crystal & symmetry & functional & remark & highest zone-center phonon frequency [cm⁻¹] \\
\hline
Rb3Mg6I12Cl & Cmcm & ML-r2SCAN+rVV10 & without LO-TO splitting & 308 \\
Ba₂Mg₃MnV₂F₁₆ & P312, #149 & ML-r2SCAN+U & without LO-TO splitting & 527 \\
Y₁₂CoNiO₂₄ & P3̄m1, #164 & ML-DFT (r2SCAN) & without LO-TO splitting & 685 \\
Li5AlO4 & Pbca & ML-DFT (r2SCAN) & without LO-TO splitting & 838 \\
Mg₃ZnTe₄ & P4̄3m, #215 & ML-r2SCAN+rVV10 & without LO-TO splitting & 273 \\
Y₈CoNi₈Bi₇ & F4̄3m, #216 & ML-DFT (r2SCAN) & without LO-TO splitting & 197 \\
MoZn₄ & Cm, #8 & ML-DFT (r2SCAN) & without LO-TO splitting & 266 \\
EuRu2O4Br & P4/mmm & ML-DFT (r2SCAN) & without LO-TO splitting & 633 \\
TlGaMo₂O₈ & P3̄m1, #164 & ML-r2SCAN+U & without LO-TO splitting & 1004 \\
Sr₂FeTiO₆ & R3m, #160 & ML-r2SCAN+U & without LO-TO splitting & 767 \\
Sr₃Ca₂O₅ & P3̄m1, #164 & ML-DFT (r2SCAN) & without LO-TO splitting & 492 \\
FeHf(PO4)2 & P21/m & ML-r2SCAN+U & without LO-TO splitting & 1221 \\